Estimates for ideal, clean interfaces

When Cmc2$_{1}$ SrBi$_{2}$Ta$_{2}$O$_{9}$ (100) grown on I$\bar{4}$ ZnIn$_{2}$Se$_{4}$ (100) is calculated with surrogate r²SCAN+rVV10, the ideal work of separation (W$_{sep}$) is 0.7 J m-2.

We ran surrogate r²SCAN+rVV10 on Pm-3m Cu3Au(100) on P21/c Pt5Se4(001) and found that its ideal work of separation (W$_{sep}$) is 2 J m-2.

We ran surrogate r²SCAN+rVV10 on Cmc21 Sr2Nb2O7(010) on Pnma SrSnO3(001) and found that its ideal work of separation (W$_{sep}$) is 1.2 J m-2.

When R-3 Pd20Te7(01-12) on Pa-3 PtP2(110) is calculated with surrogate r²SCAN+rVV10 (remark: this method failed a lab check: work of separation), the ideal work of separation (W$_{sep}$) is 2.3 J m-2.